Surrogate-model predictions

FeB-type TiB(001)/body-centered cubic W(110) interface by surrogate r2SCAN+rVV10 → separation work 4.91 J m⁻²
face-centered cubic Rh(100)/cubic Ca(110) interface by surrogate r2SCAN+rVV10 → separation work 3.27 J m⁻²
P4/nmm CuMnAs(001) on Cmcm TaB(111) by surrogate r2SCAN+rVV10 → separation work 3.76 J m⁻²
β-Co(100)/tetragonal Ca4As2O(103) interface by surrogate r2SCAN+rVV10 (remark: this method failed a lab check: work of separation) → separation work 2.17 J m⁻²
Cu3Au-type NbIr3(110)/tetragonal AgInSe2(101) interface by surrogate r2SCAN+rVV10 (remark: this method failed a lab check: work of separation) → separation work 2.53 J m⁻²
tetragonal Zr2Si(001)/rhombohedral Zr3O(0001) interface by surrogate r2SCAN+rVV10 → separation work 3.59 J m⁻²
monoclinic As2S3(010)/orthorhombic BiInO3(010) interface by surrogate r2SCAN+rVV10 → separation work 0.55 J m⁻²
cubic TiIr3(100)/B2 TmTl(111) interface by surrogate r2SCAN+rVV10 → separation work 3.65 J m⁻²
orthorhombic FeAl6(001)/cubic TiCoSb(110) interface by surrogate r2SCAN+rVV10 (remark: this method failed a lab check: work of separation) → separation work 2.61 J m⁻²
orthorhombic CaAg(001)/6H SiC(10-10) interface by surrogate r2SCAN+rVV10 (remark: this method failed a lab check: work of separation) → separation work 2.67 J m⁻²
tetragonal CuAl2(211)/hexagonal Ta2GaC(0001) interface by surrogate r2SCAN+rVV10 → separation work 4.07 J m⁻²
Cmcm TaB(010) on P42/nmc Nb4O5(100) by surrogate r2SCAN+rVV10 → separation work 5.09 J m⁻²
Pnma LaLuO3(001) on P-43n Ag3PO4(110) by surrogate r2SCAN+rVV10 → separation work 1.52 J m⁻²
cubic MgPd(110)/orthorhombic Ru2Si(010) interface by surrogate r2SCAN+rVV10 → separation work 3.43 J m⁻²
tetragonal Ti5Te4(110)/orthorhombic AlGaN2(100) [wurtzite (11-20)] interface by surrogate r2SCAN+rVV10 (remark: this method failed a lab check: work of separation) → separation work 0.97 J m⁻²
body-centered cubic Ta(100)/hexagonal Dy(10-10) interface by surrogate r2SCAN+rVV10 → separation work 2.9 J m⁻²
P63/mmc Be(10-10) on P-62m Pd2Si(0001) by surrogate r2SCAN+rVV10 → separation work 3.35 J m⁻²
α-V3S(100)/tetragonal BiOI(001) interface by surrogate r2SCAN+rVV10 (remark: this method failed a lab check: work of separation) → separation work 0.92 J m⁻²
hexagonal Ti2AlC(0001)/orthorhombic Pt2Ge3(100) interface by surrogate r2SCAN+rVV10 → separation work 4.16 J m⁻²
hexagonal Zr(10-11)/trigonal Te(10-10) interface by surrogate r2SCAN+rVV10 (remark: this method failed a lab check: work of separation) → separation work 3.02 J m⁻²
Im-3m W(110) on Fd-3m C(100) by surrogate r2SCAN+rVV10 (remark: this method failed a lab check: work of separation) → separation work 5.3 J m⁻²
hexagonal Ru7B3(11-20)/tetragonal HgCdTe2(100) [zincblende (110)] interface by surrogate r2SCAN+rVV10 (remark: this method failed a lab check: work of separation) → separation work 2.08 J m⁻²
P6/mmm ZrB2(0001) on Pnnm NiSb2(010) by surrogate r2SCAN+rVV10 → separation work 2.64 J m⁻²
orthorhombic CdP2(110)/monoclinic LaNbO4(010) interface by surrogate r2SCAN+rVV10 → separation work 0.62 J m⁻²
orthorhombic Hf3AlN(021)/tetragonal BaS3(100) interface by surrogate r2SCAN+rVV10 (remark: this method failed a lab check: work of separation) → separation work 3.5 J m⁻²
cubic Li2Te(110)/monoclinic PrCuS2(001) interface by surrogate r2SCAN+rVV10 → separation work 0.54 J m⁻²
I4/mcm Cr5B3(001) on Pnma Sr2Sn(001) by surrogate r2SCAN+rVV10 (remark: this method failed a lab check: work of separation) → separation work 2.11 J m⁻²
Fm-3m TaN(100) on Fd-3m Si(110) by surrogate r2SCAN+rVV10 (remark: this method failed a lab check: work of separation) → separation work 2.19 J m⁻²
I-43d Cu15Si4(110) on P6422 TaSi2(10-10) by surrogate r2SCAN+rVV10 → separation work 3.73 J m⁻²
Ga(010)/Re-terminated ReB2(0001) by surrogate r2SCAN+rVV10 (remark: this method has passed no lab check, and failed one on pairs that react) → ideal work of separation (W_sep) 3.63 J m⁻²
Fd-3m ZrW2(100) on R-3m NaInS2(10-14) by surrogate r2SCAN+rVV10 (remark: this method failed a lab check: work of separation) → separation work 2.57 J m⁻²
cubic ThN(100)/α-Ti3AlC2(0001) interface by surrogate r2SCAN+rVV10 → separation work 2.33 J m⁻²